AgCuZnSnSe4 (I-4), Sr on Ag's site | ML-hybrid DFT (HSE06) (remark: further charges may be stable) | (0/+) donor level above the valence band 0.71 eV
AuAs (Pbca), (011) surface, from the bulk band edges | ML-hybrid DFT (HSE06) | ionization potential 5.22 eV